These calculated values have been blurred a little, so none is exact

{"compound": "α-quartz GeO2", "system": "As_i diffusion, 1- charge state", "method": "approximate HSE06", "energy barrier for migration in at least the [0 0 1] direction [eV]": 1.91}
{"compound": "LaAlO3", "space_group": "R-3c", "system": "Pt migration by the interstitial mechanism, rhombohedral, charge 0", "method": "approximate r2SCAN", "3D migration barrier [eV]": 1.13}